Within ML-r2SCAN+rVV10, PbFCl-type BaHBr (001) covered by rhombohedral La4Ti3O12 (01-12) (remark: this method failed a lab check) is found to have a work of separation of 0.55 J m⁻². Sc on Hg's site in SrHg2O2Cl2 (space group P21/c) was studied in ML-DD-RSH-CAM (remark: further charges may be stable), where its (0/−) thermodynamic transition level above the valence band edge equals 4.11 eV. Within ML-r2SCAN meta-GGA, glassy SiO2-Li2O-CaO (molar ratio 71.9:12.4:15.7) (remark: a learned potential made the glass) is found to have an εs of 6.10. GaN with an a-La0.5Si0.5O1.27N0.32 overlayer was studied in ML-r2SCAN with hybrid band edges (remark: a learned potential made the glass; this method failed a lab check), where its conduction band lineup (insulator measured from the semiconductor) equals 2.25 eV. triclinic Li5Mg2Zn3Sb5 (space group P-1, No. 2) was studied in ML-r2SCAN meta-GGA, where its high-frequency dielectric constant ε∞ (r2SCAN) equals 11.8. Within ML-r2SCAN+rVV10, trigonal BaBi3Te3IF4 (space group P3m1, No. 156) is found to have an estimated electronic band gap of 1.40 eV. Within ML-r2SCAN meta-GGA, Ca2Zr5N8 (space group C2/m) is found to have a formation energy from the elements of -1.76 eV atom⁻¹. Cu in an interstitial position in orthorhombic Rb2VSe3 (space group Cmcm, No. 63) was studied in ML-r2SCAN+rVV10 with HSE06 band edges (remark: further charges may be stable), where its (+/0) thermodynamic transition level above the valence band edge equals 1.13 eV. β-Al0.75Ga1.25O3/β-Al1.5In0.25Ga0.25O3 on β-Al0.75In0.5Ga0.75O3(010) was studied in an ML model of a dielectric-dependent hybrid+SOC (remark: this method failed a lab check), where its conduction band lineup (second layer measured from the first layer) equals 0.22 eV. Within ML-G0W0 with spin-orbit coupling, cubic MnRuSb (space group F-43m, No. 216) is found to have an estimated electronic band gap of 0.28 eV. Within ML-r2SCAN meta-GGA, the (011) surface of BaSi3Ni7Rh5 (space group Pm) is found to have a work function Φ of 3.38 eV. Within ML-r2SCAN+rVV10, non-crystalline Ga94Ag6 (remark: a learned potential made the glass) is found to have a mass density of 6.07 g/cc. Sr3Fe2WO9 (space group C2/m) was studied in ML-r2SCAN+U (remark: without LO-TO splitting), where its highest Γ-point phonon frequency equals 857 cm⁻¹. Within ML-r2SCAN+rVV10 with HSE06 band edges, a film of Au (001) on rock salt-type KCl (001) is found to have an Ec − EF at the interface of 3.51 eV. Within ML-r2SCAN meta-GGA, tetragonal Ti4CuGe (211) (space group P4/mcc, No. 124) is found to have a work function Φ of 4.03 eV. The (112) surface of Ba2Pd3 (space group Immm) was studied in ML-r2SCAN+rVV10, where its specific surface energy equals 0.81 J m⁻². triclinic Ca2Mn(IO4)2·2H2O (space group P-1, No. 2) was studied in ML-r2SCAN+U, where its elastic shear modulus equals 25.2 GPa. tetragonal Zn3BeO4 (102) (space group I-42m, No. 121) was studied in ML-r2SCAN+rVV10, where its IP equals 6.35 eV. a-SiO2/(Ac,In)Ox/a-HfO2 (Ac:In = 50:50 in the interlayer) was studied in ML-r2SCAN meta-GGA (remark: a learned potential made the glass; this method failed a lab check; the HfO2 is largely crystalline), where its change in threshold voltage equals -0.459 V. Zn (0001)/1L-SnSe2 was studied in ML-r2SCAN+rVV10 with HSE06 band edges (remark: this method failed a lab check), where its Ec − EF at the interface equals 0.05 eV. the Y2Te5 homobilayer was studied in ML-r2SCAN+rVV10 (remark: this method failed a lab check), where its work of separation equals 0.384 J m⁻². Within ML-DFT (PBEsol), Ni4Ge3Si (space group P21/m) is found to have a bulk resistivity at room temperature of 10.7 μΩ cm. Within an ML model of the study of a defect (r2SCAN+rVV10, against HSE06's band edges), Nb in an interstitial position in orthorhombic KDyCdTe3 (space group Cmcm, No. 63) (remark: further charges may be stable) is found to have a defect formation energy at mid-gap under the most favorable growth conditions of 2.28 eV. Within ML-r2SCAN meta-GGA, cubic CsBaP (100) (space group F-43m, No. 216) (from the bulk band edges) is found to have an IP of 2.02 eV. a film of Al (111) on ζ-Fe2N-type Mo2C (101) was studied in ML-r2SCAN+rVV10 (remark: this method failed a lab check), where its work of separation equals 3.42 J m⁻². triclinic RbCaLaF6 (space group P1, No. 1) was studied in ML-r2SCAN+rVV10, where its mh* equals 11.4 m_0. glassy S73Te21Sb6 was studied in ML-r2SCAN+rVV10 (remark: a learned potential made the glass), where its energy of formation equals 0.10 eV atom⁻¹. Within ML-r2SCAN meta-GGA, hexagonal MoPd3Cu2 (space group P6_3/mmc, No. 194) is found to have an intraband plasma frequency of 4.41 eV. IrTaO4 (space group I41md) was studied in ML-r2SCAN meta-GGA, where its static k value equals 25.1. AgZnIn3 (space group P21/m) was studied in ML-r2SCAN meta-GGA, where its B0 equals 56 GPa. Within ML-r2SCAN with HSE06 band edges, Nb on Zr's site in Zr3N4 (space group I-43d) (remark: further charges may be stable) is found to have a (+/0) thermodynamic transition level above the valence band edge of 1.58 eV. monoclinic PbYAgS3 (space group C2/m, No. 12) was studied in ML-r2SCAN meta-GGA, where its static k value equals 42.8.